# Values estimated by a neural network for known or invented materials

- NbGaO$_{4}$ in C2/m, Mg-on-Ga substitution (MgGa): ML-r2SCAN with HSE06 band edges (remark: further charges may be stable) acceptor level (0/1−) above E$_{v}$ 1.05 eV
- SnZnCu$_{6}$ in R-3m: ML-r2SCAN meta-GGA ΔH$_{f}$ 0.02 eV atom⁻¹
- ZrW$_{2}$(111) on BaSiO$_{3}$(001): ML-r2SCAN+rVV10 with HSE06 band edges (remark: this method failed a lab check) E$_{c}$ − E$_{F}$ at the interface 1.24 eV
- K9Tl3Te8Pt6Se4 in C2: ML-r2SCAN+rVV10 predicted band gap 0.63 eV
- La6Ti5RhC2S14 in Pm, (20-1) surface: ML-r2SCAN meta-GGA specific surface energy 0.75 J m⁻²
- Mg$_{3}$LiSrK$_{12}$P$_{43}$ in P2$_{1}$: ML-r2SCAN meta-GGA shear modulus 8.6 GPa
- RuScB in P-62m: ML-r2SCAN meta-GGA predicted band gap 0.00 eV
- Rh$_{2}$CaSi in P6$_{3}$/mmc: ML-r2SCAN meta-GGA (remark: without LO-TO splitting) highest optical phonon frequency at Γ 389 cm-1
- Cd$_{2}$VRb$_{2}$Cs$_{3}$Cl$_{14}$ in C2: ML-HSE06 hybrid DFT high-frequency dielectric constant 3.20
- Sb(0001) on top of Li$_{2}$O(110): ML-r2SCAN+rVV10 with HSE06 band edges E$_{c}$ − E$_{F}$ at the interface 4.51 eV
- ordered Co$_{3}$Ge$_{0.2}$Si$_{0.8}$ in P4/mmm: ML-r2SCAN meta-GGA predicted band gap 0.00 eV
- Pt in P6$_{3}$/mmc, dilute limit of Se doping: ML-r2SCAN meta-GGA solution enthalpy referenced to the pure solute element 1.16 eV
- Cu$_{4}$HfSr$_{6}$F$_{24}$ in Cc: ML-HSE06 hybrid DFT high-frequency dielectric constant 2.26
- AlCa$_{2}$O$_{3}$I in P4/nmm: ML-r2SCAN meta-GGA bulk modulus 40.0 GPa
- Al$_{0.6}$Zn$_{0.4}$O$_{1.3}$ in contact with Si: ML-r2SCAN with hybrid band edges (remark: a learned potential made the glass; this method failed a lab check) ΔE$_{c}$ (Al$_{0.6}$Zn$_{0.4}$O$_{1.3}$ relative to Si) 0.51 eV
- Sb(0001) on Sr-ended SrHfO3(010) (orthorhombic perovskite structure): ML-r2SCAN+rVV10 with HSE06 band edges E$_{c}$ − E$_{F}$ at the interface 3.81 eV
- Co$_{7}$SrF$_{16}$(331) surface in Fm-3m, from the bulk band edges: ML-r2SCAN+U ionization potential 6.81 eV
- Al$_{16}$O$_{23}$(013) surface in P1: ML-r2SCAN meta-GGA ionization potential 5.30 eV
- TiVZn2 in P4/mmm: ML-r2SCAN meta-GGA average linear thermal expansivity at T = 300 K 11.7 ppm/°C
- U$_{3}$NiO$_{10}$ in P-1, 300 K: ML-r2SCAN meta-GGA lattice thermal conductivity κ$_{l}$ in the absence of isotopic disorder 4.7 W/m-K
- Y$_{7}$AcO$_{12}$ in I2$_{1}$2$_{1}$2$_{1}$, paired Ac-on-Y and Y-on-Ac antisites, charge: 0: ML-r2SCAN meta-GGA defect formation energy E$_{form}$ of a closely spaced antisite pair -0.05 eV
- Sn$_{3}$Mg$_{10}$O$_{16}$ in P-1: ML-r2SCAN+U shear modulus 89 GPa
- ScRbS$_{2}$ in P6$_{3}$/mmc, temperature: 300: ML-r2SCAN+rVV10 mean κ$_{lat}$ at 300 K with no phonon–isotope scattering (r2SCAN phonon BTE) 5.1 W/m-K
- Y2Si2O7 in P21/c, Cr on Y's site: ML-HSE06 hybrid DFT (remark: further charges may be stable) acceptor level (0/1−) above E$_{v}$ 4.41 eV